At the ML-r2SCAN+rVV10 level, MnAlBSe6 (space group R-3) shows a predicted band-gap energy of 0.00 eV.

According to ML-r2SCAN+rVV10, Gd3I3Si (space group No. 214) has a predicted band-gap energy of 0.00 eV.

At the ML-r²SCAN level, CuNi2Ra2 (space group No. 164) shows a predicted band-gap energy of 0.00 eV.

According to ML-r²SCAN, BaIn5Ni2 (space group No. 71) has a predicted band-gap energy of 0.00 eV.

According to ML-r²SCAN, Al4Na14O19Si3 (space group No. 1) has a predicted band-gap energy of 3.84 eV.

According to ML-r²SCAN, BaO3Sn2 (space group No. 52) has a predicted band-gap energy of 1.67 eV.

At the ML-r2SCAN+rVV10 level, As4Cr3Mg (space group No. 121) shows a predicted band-gap energy of 0.00 eV.

At the ML-r²SCAN level, Sc2MoInN (space group P4/mmm) shows a predicted band-gap energy of 0.00 eV.